Machine-learning estimates, not calculations

At the ML-DFT-HSE06 level, the F_O–Co_i pair in bixbyite indium oxide shows a pairing energy for Fermi level at the conduction band minimum (positive if bound) of -0.33 eV.
According to estimated DFT-HSE06, Al on Zr's site next to P on O's site in HfZrO4 (Pc) (an ordered alloy) has a pairing energy for Al_Zr^{1-} + P_O^{5+} -> (Al_Zr–P_O)^{4+} (positive if bound) of 3.1 eV.
According to ML-predicted DFT-r2SCAN, Au_i migration in monoclinic zirconia (P21/c) (2+ charge state) has a migration barrier of 3.06 eV.
According to estimated DFT-HSE06, La on Ga's site next to Na on Ga's site in wurtzite GaN (P63mc) (remark: shallow levels aren't counted) has a trap level Et − Ev (0/1+) of 0.5 eV.
According to surrogate DFT-HSE06, the Ca_Cu–P_O pair in cuprous oxide (Pn-3m) has a pairing energy for Fermi level at the conduction band minimum (positive if bound) of 0.2 eV.
According to surrogate DFT-HSE06, the I_O–P_Al pair in alpha-alumina has a pairing energy for neutral defects (positive if bound) of 3.23 eV.
At the ML-estimated DFT-HSE06 level, Ta on Sc's site next to interstitial Ni in cubic Sc2O3 (Ia-3) shows a pairing energy for Ta_Sc^{2+} + Ni_i^{0} -> (Ta_Sc–Ni_i)^{2+} (positive if bound) of 0.39 eV.
According to surrogate DFT-HSE06, interstitial Fe next to interstitial Ni in cubic BAs (F-43m) has a pairing energy for Fermi level at the valence band maximum (positive if bound) of 0.22 eV.
At the ML-predicted DFT-HSE06 level, the Be_In–C_P pair in zinc-blende indium phosphide (F-43m) shows a pairing energy for Fermi level at the valence band maximum (positive if bound) of 0.4 eV.
According to surrogate DFT-HSE06, N on O's site next to interstitial Fe in MgO (Fm-3m) has a pairing energy for N_O^{1-} + Fe_i^{1+} -> (N_O–Fe_i)^{0} (positive if bound) of 1.03 eV.
At the ML-estimated DFT-HSE06 level, the As_O–N_O pair in wurtzite beryllium oxide (P63mc) shows a pairing energy for As_O^{1-} + N_O^{1-} -> (As_O–N_O)^{2-} (positive if bound) of -0.55 eV.
At the ML-predicted DFT-r2SCAN level, Ru migration by the interstitial mechanism in AlN (P63mc) (wurtzite, charge +3) shows a migration barrier of 2.48 eV.
At the surrogate DFT-HSE06 level, W_i migration in zinc-blende aluminum arsenide (F-43m) (1+ charge state) shows a migration barrier of 1.57 eV.
At the ML-estimated DFT-HSE06 level, the Si_Zn–H_i pair in zinc-blende ZnTe (remark: shallow levels aren't counted) shows a trap depth Ec − Et (1-/1+) of 0.59 eV.
According to surrogate DFT-HSE06, Mo migration by the interstitial mechanism in SnO2 (P42/mnm) (rutile, charge +2) has a migration barrier of 1.27 eV.
According to ML-DFT-HSE06, O on C's site next to interstitial Mn in 4H-SiC (P63mc) has a pairing energy for Fermi level at the conduction band minimum (positive if bound) of 1.75 eV.
According to estimated DFT-HSE06, the Au_Si–Ni_i pair in diamond cubic silicon has a pairing energy for Fermi level at the conduction band minimum (positive if bound) of 0.71 eV.
At the ML-estimated DFT-r2SCAN level, Co_i migration in zinc-blende boron nitride (F-43m) (3+ charge state) shows a migration barrier of 3.11 eV.
At the surrogate DFT-HSE06 level, the Na_Ge–v_Ge pair in rutile germanium dioxide (P42/mnm) (remark: shallow levels aren't counted) shows a trap level Et − Ev (0/1+) of 0.75 eV.
According to ML-estimated DFT-HSE06, the Ti_Hf–Fe_i pair in monoclinic hafnium oxide (remark: shallow levels aren't counted) has a trap level Et − Ev (1+/2+) of 2.51 eV.
At the surrogate DFT-HSE06 level, the S_Se–Sn_Zn pair in zinc-blende ZnSe (F-43m) shows a pairing energy for neutral defects (positive if bound) of 0.37 eV.
According to estimated DFT-HSE06, the Y_Ge–Be_i pair in diamond-cubic germanium (remark: shallow levels aren't counted) has a trap level Et − Ev (1-/1+) of 0.69 eV.
At the ML-DFT-HSE06 level, the Ga_Zn–Na_i pair in IGZO (P2/m) (an ordered alloy) shows a pairing energy for Fermi level at the valence band maximum (positive if bound) of -0.49 eV.
At the ML-predicted DFT-HSE06 level, the Sc_Y–N_i pair in C-type yttrium oxide shows a pairing energy for Sc_Y^{0} + N_i^{1+} -> (Sc_Y–N_i)^{1+} (positive if bound) of 0.54 eV.
At the surrogate DFT-HSE06 level, the Ta_Zr–v_Zr pair in zirconium silicate (I41/amd) shows a pairing energy for Ta_Zr^{1+} + v_Zr^{1+} -> (Ta_Zr–v_Zr)^{2+} (positive if bound) of -0.26 eV.
According to ML-DFT-HSE06, the Ga_i–N_i pair in zinc-blende gallium antimonide (F-43m) has a pairing energy for neutral defects (positive if bound) of 1.7 eV.
According to ML-predicted DFT-HSE06, Co_i migration in zircon-type hafnium silicate (I41/amd) (3+ charge state) has a migration barrier of 0.94 eV.
According to ML-estimated DFT-HSE06, a missing O atom adjacent to the vanadium interstitial in monoclinic gallium oxide has a pairing energy for Fermi level at the host's own trapped hole's level (positive if bound) of -1.46 eV.
At the ML-DFT-HSE06 level, the Se_As–v_As pair in zinc-blende gallium arsenide (F-43m) shows a pairing energy for neutral defects (positive if bound) of 1.3 eV.
At the ML-DFT-HSE06 level, the v_Si–N_i pair in zinc-blende Si0.5Ge0.5 (F-43m) (an ordered alloy) (remark: shallow levels aren't counted) shows a trap level Et − Ev (1-/0) of 0.46 eV.
According to estimated DFT-r2SCAN, O migration by the vacancy mechanism in NiSi2 (Fm-3m) (fluorite-type, on Ni's site, paired with a vacancy of Ni) has a migration barrier of 2.54 eV.
At the surrogate DFT-HSE06 level, the Ge_Zn–Sr_Zn pair in zinc-blende ZnS (F-43m) shows a pairing energy for Ge_Zn^{2+} + Sr_Zn^{0} -> (Ge_Zn–Sr_Zn)^{2+} (positive if bound) of 0.19 eV.